Estimates for ideal, clean interfaces

ML-predicted r2SCAN+rVV10 run on P63/mmc Sr(0001) on Cmcm SnSe(010) (remark: this method failed a lab check: work of separation) finished: work of separation = 1.09 J/m²
ML-predicted r2SCAN+rVV10 run on AgMg(110) bonded to MgSiN2(100) (β-NaFeO2 structure) (remark: this method failed its lab check) finished: work of separation = 1.68 J/m²
ML-predicted r2SCAN+rVV10 run on Fm-3m LiI(111) on F-43m CuI(111)A finished: work of separation = 0.58 J/m²
ML-predicted r2SCAN+rVV10 run on Ni3Se2(10-11)/GeS(100) interface (remark: this method failed a lab check: work of separation) finished: work of separation = 0.5 J/m²
ML-predicted r2SCAN+rVV10 run on YRh2(110)/cubic CuI(110) interface (remark: this method failed a lab check: work of separation) finished: work of separation = 1.69 J/m²
ML-predicted r2SCAN+rVV10 run on PtSb(10-10)/Pt2Si(112) interface finished: work of separation = 1.99 J/m²
ML-predicted r2SCAN+rVV10 run on Ni3Ge(110)/CaTi2O4(021) interface finished: work of separation = 3.66 J/m²
ML-predicted r2SCAN+rVV10 run on NbGe2(10-10)/Pd3Sn(110) interface finished: work of separation = 3.6 J/m²
ML-predicted r2SCAN+rVV10 run on BaMg2Sb2(10-11)/ZnSb2O6(100) interface finished: work of separation = 1.09 J/m²
ML-predicted r2SCAN+rVV10 run on Pa-3 CuS2(100) on Pnnm FeP2(101) (remark: this method failed a lab check: work of separation) finished: work of separation = 1.83 J/m²
ML-predicted r2SCAN+rVV10 run on I4/mmm Ca2ZnN2(001) on R-3 BaSnF6(10-10) finished: work of separation = 0.79 J/m²
ML-predicted r2SCAN+rVV10 run on P63/mmc Ru(0001) on P6422 TaSi2(0001) finished: work of separation = 5.78 J/m²
ML-predicted r2SCAN+rVV10 run on Pm-3m LaPb3(110) on P-31c Ti3O(10-11) finished: work of separation = 2.51 J/m²
ML-predicted r2SCAN+rVV10 run on HfC(100)/HfW2(100) interface finished: work of separation = 3.77 J/m²
ML-predicted r2SCAN+rVV10 run on TiO2(110) [P4_2/mnm]/Tm2O2S(0001) interface finished: work of separation = 0.89 J/m²
ML-predicted r2SCAN+rVV10 run on TiSi2(001) [Fddd]/Ta4N5(100) interface finished: work of separation = 2.73 J/m²
ML-predicted r2SCAN+rVV10 run on Pm-3m Ni3Si(100) on P42/nmc ZrO2(001) (remark: this method failed a lab check: work of separation) finished: work of separation = 2.06 J/m²
ML-predicted r2SCAN+rVV10 run on Nb3Au(110)/MoSi2(101) interface finished: work of separation = 4.46 J/m²
ML-predicted r2SCAN+rVV10 run on Pnma SrHfO3(010) on Cmc21 Cs2Se3(010) finished: work of separation = 0.62 J/m²
ML-predicted r2SCAN+rVV10 run on Ta(110) on B-ended ReB2(0001) (rhenium diboride structure) (remark: this method has passed no lab check, and failed one on pairs that react) finished: work of separation = 5.33 J/m²
ML-predicted r2SCAN+rVV10 run on CuAu(110)/NbRh3(100) interface finished: work of separation = 3.77 J/m²
ML-predicted r2SCAN+rVV10 run on MoP(10-11)/Cs2HgO2(001) interface (remark: this method failed a lab check: work of separation) finished: work of separation = 0.58 J/m²
ML-predicted r2SCAN+rVV10 run on Ta(110) bonded to TaN(001) (rock salt structure) (remark: this method has passed no lab check, and failed one on pairs that react) finished: work of separation = 3.48 J/m²
ML-predicted r2SCAN+rVV10 run on Fe3Al2Si4(001)/NbRu(101) interface finished: work of separation = 4.15 J/m²
ML-predicted r2SCAN+rVV10 run on Im-3m Mo(111) on Fm-3m Li2S(111) (remark: this method failed a lab check: work of separation) finished: work of separation = 1.22 J/m²
ML-predicted r2SCAN+rVV10 run on Sn(101)/CrO2(100) interface finished: work of separation = 1.2 J/m²
ML-predicted r2SCAN+rVV10 run on NbTe4(100)/Ag2O(100) interface (remark: this method failed a lab check: work of separation) finished: work of separation = 1.35 J/m²
ML-predicted r2SCAN+rVV10 run on CaO(100)/DyCl3(021) interface finished: work of separation = 0.41 J/m²
ML-predicted r2SCAN+rVV10 run on BaMoO3(100)/LiCl(100) interface (remark: this method failed a lab check: work of separation) finished: work of separation = 0.74 J/m²
ML-predicted r2SCAN+rVV10 run on ThTe(110)/NbSi2(10-10) interface finished: work of separation = 2.33 J/m²
ML-predicted r2SCAN+rVV10 run on BiTi8O7(010)/MoP(10-11) interface finished: work of separation = 2.73 J/m²
ML-predicted r2SCAN+rVV10 run on ErMg(100)/Ge(100) interface (remark: this method failed a lab check: work of separation) finished: work of separation = 2.72 J/m²